A fitted model's guesses for materials that may not exist (not simulated directly).

With ML-r2SCAN, we obtain for rhombohedral Y<sub>2</sub>Sc<sub>3</sub>Cr<sub>5</sub>N<sub>10</sub> (space group R3m) an estimated energy gap of 0.36 eV.
With ML-HSE06, we obtain for rhombohedral Sc<sub>6</sub>WO<sub>12</sub> (space group R-3) a static dielectric constant of 28.6.